Estimated by a model fitted to DFT

compound & functional & remark & ideal work of separation (W_sep) [J/m^2] \\
\hline
Pt2Si(100) deposited on Ti3AlN(110) & ML-predicted r2SCAN+rVV10 & - & 4.71 \\
SrGa4(101) deposited on As2S3(010) & ML-predicted r2SCAN+rVV10 & this method failed a lab check: work of separation & 1.03 \\
NbRu(111) deposited on Si(100) & ML-predicted r2SCAN+rVV10 & this method failed a lab check: work of separation & 4.5 \\
LaZn(110) deposited on Sb2S3(101) & ML-predicted r2SCAN+rVV10 & this method failed a lab check: work of separation & 2.08 \\
Li2S(110) deposited on Ca2SnO4(010) & ML-predicted r2SCAN+rVV10 & - & 1.51 \\
δ-NbN(100) deposited on Sc4C3(100) & ML-predicted r2SCAN+rVV10 & this method failed a lab check: work of separation & 3.28 \\
LaCuOS(102) deposited on BiOCl(001) & ML-predicted r2SCAN+rVV10 & - & 0.6 \\
CoSn2(101) deposited on rhombohedral MoS2(0001) & ML-predicted r2SCAN+rVV10 & this method failed a lab check: work of separation & 0.34 \\
V3S(100) deposited on PtSn2(110) & ML-predicted r2SCAN+rVV10 & - & 2.28 \\
RuTe2(100) deposited on CaSe(100) & ML-predicted r2SCAN+rVV10 & - & 0.35 \\
VN(100) deposited on Li2Se(111) & ML-predicted r2SCAN+rVV10 & this method failed a lab check: work of separation & 0.55 \\
P-3m1 PtSe2(0001) on Fd-3m LaMg2(111) & ML-predicted r2SCAN+rVV10 & - & 2.01 \\
Fm-3m Rh(111) on Pnma CaH2(011) & ML-predicted r2SCAN+rVV10 & this method failed a lab check: work of separation & 2.4 \\
CuAl2(211) deposited on ScGe(010) & ML-predicted r2SCAN+rVV10 & - & 2.17 \\
Os(0001) deposited on ScAlN2(110) [wurtzite (10-10)] & ML-predicted r2SCAN+rVV10 & this method failed a lab check: work of separation & 2.57 \\
Ta2Si(211) deposited on NiGe(101) & ML-predicted r2SCAN+rVV10 & - & 3.75 \\
Ba3Nb2O8(01-12) deposited on BaO(100) & ML-predicted r2SCAN+rVV10 & - & 0.61 \\
Ta2C(10-10) deposited on SrPo(100) & ML-predicted r2SCAN+rVV10 & this method failed a lab check: work of separation & 1.77 \\
YSi(010) deposited on TiSi2(111) (Fddd) & ML-predicted r2SCAN+rVV10 & - & 2.09 \\
PtTe(0001) deposited on Nb3Pt(110) & ML-predicted r2SCAN+rVV10 & - & 2.33 \\
fcc Co(111) deposited on ScSb(100) & ML-predicted r2SCAN+rVV10 & - & 2.32 \\
NiB(111) deposited on CsO(010) & ML-predicted r2SCAN+rVV10 & this method failed a lab check: work of separation & 0.69 \\
Hf3AlN(010) deposited on Mg2Si(110) & ML-predicted r2SCAN+rVV10 & this method failed a lab check: work of separation & 2.84 \\
β-W(100) deposited on NaInS2(10-14) & ML-predicted r2SCAN+rVV10 & this method failed a lab check: work of separation & 1.96 \\